ML estimates for real and hypothetical materials.

Calculations on Ge5Au [P4/mmm] with ML-r2SCAN yield a mean interband ε2 from 800 to 2500 nm of 49.3.
With ML-r²SCAN shifted to the HSE06 gap, we obtain for SrRhF6 [R-3m] a direct absorption at 589 nm of 0.1 per μm.
With ML-r2SCAN, we obtain for Li3Y9O3(BO3)8 [P-62m] a transverse sound speed of 3.89 km/s.
Calculations on IrIn3Sn [C2/m] with ML-r2SCAN yield a density of 9.01 g/cm³.